A fitted model's guesses for known or invented materials

compound  symmetry  case  functional  remark  transition level above valence band (0/-1) [eV]
FeP2  Pnnm, No. 58  Si on the P site (Si_P)  ML-r2SCAN with HSE06 band edges  further charges may be stable  0.70
Li8SiS6  Pna21, No. 33  In on the Si site (In_Si)  ML-r2SCAN with HSE06 band edges  further charges may be stable  1.15
MoSe2  Pa-3, No. 205  F on the Se site (F_Se)  ML-r2SCAN with HSE06 band edges  further charges may be stable  0.98
InTe  R-3m, No. 166  N on the Te site (N_Te)  ML-r2SCAN+rVV10 with HSE06 band edges  further charges may be stable  0.05